Approximate values: calculated results with some random noise added.

For Sb in place of As or P at the interface of In0.5Al0.5As on InP(001) (1.43×10¹⁴ per cm²), approximate HSE06 hybrid DFT gives the site energy w.r.t. the main interface site (substituting for P, 4th InP atomic layer) as 0.1 eV.
The value we adopt for the approximate HSE06 hybrid DFT energy of the substitutional solute deep inside the Si region, relative to the primary interface site of S replacing Ge or Si at the interface between Si0.5Ge0.5 and the Si(110) substrate (at a coverage of 1.19 × 10¹⁴ atoms cm⁻²) (remark: the alloy is an ordered stand-in) is about 0.1 eV.
The short answer is that the approximate HSE06 hybrid DFT energy at the Si site in bulk Si0.5Ge0.5 relative to the main interface site for substitutional Mg on Ge or Si sites at the Si0.5Ge0.5/Ge(001) interface (at a coverage of 1.55 × 10¹⁴ atoms cm⁻²) (remark: the alloy is an ordered stand-in) is about 0.41 eV.
For interstitial Li at the Si0.5Ge0.5/Si(111) interface (at a coverage of 1.95 × 10¹⁴ atoms cm⁻²) (remark: the alloy is an ordered stand-in), the approximate HSE06 hybrid DFT ΔE (interstitial in Si bulk minus main interface site) is 0.1 eV.
We report the approximate r2SCAN meta-GGA ΔE (substituting for Si in Si atomic layer 3, relative to the main interface site) for Al replacing Ge or Si at the interface between Si0.75Ge0.25 and the Si(110) substrate (at a coverage of 1.19 × 10¹⁴ atoms cm⁻²) (remark: the alloy is an ordered stand-in) as about 0.12 eV.
As for Cd in place of Al or Ga at the interface of AlN on GaN(0001) (2.85×10¹⁴ per cm²), the energy at the Al site in bulk AlN relative to the main interface site with approximate HSE06 hybrid DFT comes out at about 0.09 eV.
The approximate HSE06 hybrid DFT result for the E(interstitial in Si0.75Ge0.25 bulk) − E(main interface site) of interstitial Br at the Si/Si0.75Ge0.25(001) interface (at a coverage of 1.66 × 10¹⁴ atoms cm⁻²) (remark: the alloy is an ordered stand-in) is about 0.01 eV.
Evaluating the energy of the substitutional solute deep inside the Si region, relative to the primary interface site for Tl replacing Ge or Si at the interface between Si0.5Ge0.5 and the Si(001) substrate (at a coverage of 1.69 × 10¹⁴ atoms cm⁻²) (remark: the alloy is an ordered stand-in) with approximate r2SCAN meta-GGA gives about 0.2 eV.
Checked the approximate r2SCAN meta-GGA energy change on moving the dopant from the main interface site to the Ge site in the sixth atomic layer on the Si0.75Ge0.25 side for the Si-on-Si0.75Ge0.25(001) heterojunction with B incorporated on an interfacial Ge or Si lattice site (at a coverage of 1.66 × 10¹⁴ atoms cm⁻²) (remark: the alloy is an ordered stand-in) and got 0.01 eV.
The energy with respect to the main interfacial site when replacing Si in the first atomic layer of silicon for selenium substituted for germanium or silicon at the interface of Ge grown on Si(111) (at a coverage of 1.95 × 10¹⁴ atoms cm⁻²), according to approximate r2SCAN meta-GGA, is about 0.1 eV.
This section concerns In in place of Ge or Si at the interface of Ge on Si(111) (1.95×10¹⁴ per cm²), whose energy of the substitutional solute deep inside the Si region, relative to the primary interface site in approximate HSE06 hybrid DFT is 0.49 eV.
The approximate r2SCAN meta-GGA number for the E(interstitial in GaN bulk) − E(main interface site) of interstitial Cl at the In0.25Ga0.75N/GaN(0001) interface (at a coverage of 2.85 × 10¹⁴ atoms cm⁻²) is 1.18 eV.
Approximate r2SCAN meta-GGA | boron sitting on gallium or indium sites where the In0.5Ga0.5P layer meets the underlying GaAs(001) (at a coverage of 1.56 × 10¹⁴ atoms cm⁻²) | energy on the In site in the first atomic layer of In0.5Ga0.5P relative to the main interface site | about 0.1 eV
